About these data: all values are estimated by a machine-learned model of the named method and are neither calculated nor measured. Some random noise has been added.

Method: surrogate HSE06; property: trap binding energy (last interstitial only, all species neutral, positive if trapped); structure: a cluster of one As substituted next to a vacancy in Ge (Fd-3m) after capturing an interstitial Mn atom; value: about 3.5 eV.
The short answer is that the surrogate HSE06 pair binding energy for the Nb interstitial as a nearest neighbour of Se on the Te sublattice in CdTe (F-43m) (remark: all defects neutral) is 0.5 eV.
The surrogate HSE06 value of the binding energy (separated minus paired, all defects neutral) for interstitial Fe adjacent to interstitial Ru in bixbyite Y2O3 is about 0.7 eV.
Question: For Ag(111) deposited over 2.5e14 atoms/cm² of S on NiGe(111) (MnP structure) (remark: this method has passed no lab check, and failed one on pairs that react), what is the relaxed work of separation (impurity left on the energetically preferred surface) in surrogate r2SCAN+rVV10? Answer: 1.5 J/m2.
We report the surrogate r2SCAN interface segregation energy (referenced to the dopant inside the semiconductor, negative if the best interface site attracts it) for substitutional Al placed at the CoSi2 (fluorite type)-on-Si(110) interface (remark: an idealized interface) as -1.3 eV.
What does surrogate r2SCAN give for the work of separation after relaxation of the Tl(0001)/polar orthorhombic hafnia-type HfO2(210) interface with a sheet density of 1.3e15 P atoms per cm² (remark: not checked against measurements)? 0.6 J/m2.
Here the pairwise binding energy for Cu at an interstitial site with a single La atom replacing B as its nearest neighbour in bulk hexagonal BN (remark: all defects neutral) is given by surrogate HSE06 as 2.3 eV.
Checked the surrogate r2SCAN work of separation (relaxed, with the impurity staying on whichever surface gives the lower energy) for Ag(001) on Si-ended V3Si(111) (A15 structure) with B at 0.21 monolayer coverage between them (remark: not checked against measurements) and got 2.03 J/m².
Q: What is the surrogate r2SCAN interfacial segregation energy (energy at the preferred interface site, taking the semiconductor interior as zero) for interstitial Fe in the interfacial region of CoSi2/SiGe(110) (remark: an idealized interface)? A: -2.9 eV.
If you need the interfacial segregation energy for an extra Ta atom between lattice sites at the plane of contact between Cr and Ge(111) (remark: an idealized interface), surrogate r2SCAN gives -2.68 eV.
With surrogate r2SCAN, the bulk-to-interface segregation energy for B on the Si sublattice at the interface between Li and Si(001) (remark: an idealized interface) is -1.49 eV.
According to surrogate HSE06, the binding energy (separated minus paired, all defects neutral) for Se on the O sublattice adjacent to Cu substituting for Al in α-Al2O3 equals 1.4 eV.
Entry for a layer of Nb(110) on a substrate of LaOCl(001) (matlockite structure) with Cl at a coverage of 2/3 ML sandwiched between them (remark: this method failed a lab check: a work of adhesion's change between two substrates): surrogate r2SCAN+rVV10 relaxed interfacial work of separation = 0.5 J/m2.
As for an interstitial vanadium atom and Ta substituting for B in adjacent positions in the BN (F-43m) lattice, the defect binding energy (pair and separate parts all uncharged, positive means bound) with surrogate HSE06 comes out at 1.56 eV.
For reference, the surrogate HSE06 sequential binding energy (energy with which the preformed neutral cluster holds one further neutral interstitial) for interstitial B trapped by a vacant site bordered by four B in substitutional positions in Si is 3.79 eV.
